1. RbTlAgCl6 (rubidium thallium silver chloride) (space group C2): ML-r2SCAN shifted to the HSE06 gap + SOC index of refraction for c-polarized light (589 nm) 1.87
2. Cs2MgS2 (space group Ibam): ML-r2SCAN+rVV10 shifted to the HSE06 gap index of refraction for c-polarized light (589 nm) 1.99
3. Ag3ScSe3 (silver scandium selenide) (space group R-3): ML-r2SCAN shifted to the HSE06 gap index of refraction for c-polarized light (589 nm) 3.69
4. zinc orthotitanate (space group I-4): ML-r2SCAN shifted to the HSE06 gap index of refraction for c-polarized light (589 nm) 1.94
5. LiCdAlTe3 (lithium cadmium aluminum telluride) (space group C2221): ML-r2SCAN+rVV10 shifted to the HSE06 gap index of refraction for c-polarized light (589 nm) 2.72
6. SrICl (space group Pnma): ML-r2SCAN+rVV10 shifted to the HSE06 gap index of refraction for c-polarized light (589 nm) 1.96
7. Ba3Ac2O6 (barium actinium oxide) (space group I4/mmm): ML-r2SCAN shifted to the HSE06 gap index of refraction for c-polarized light (589 nm) 1.97
8. TiN2O6 (space group P-1): ML-r2SCAN+U shifted to the HSE06 gap index of refraction for c-polarized light (589 nm) 1.92